Estimated by a model fitted to DFT

A nitrogen–carbon defect pair (N_O–C_Zr) in monoclinic HfZrO₄ [Pc] (ordered alloy structure) was studied in estimated HSE06 hybrid DFT (remark: shallow levels aren't counted), where its E(+/3+) - E_VBM equals 2.29 eV. An yttrium–scandium defect pair (Y_In–Sc_In) in bixbyite In₂O₃ was studied in surrogate HSE06 hybrid DFT (remark: shallow levels aren't counted), where its E(0/+) - E_VBM equals 0.39 eV. An oxygen–tellurium defect pair (Oᵢ–Te_O) in m-ZrO₂ was studied in ML-estimated HSE06 hybrid DFT (remark: shallow levels aren't counted), where its E(2-/0) - E_VBM equals 2.9 eV. A silicon–sodium defect pair (Si_Ge–Na_Ge) in quartz-type GeO₂ was studied in ML-estimated HSE06 hybrid DFT (remark: shallow levels aren't counted), where its E(0/+) - E_VBM equals 1.43 eV.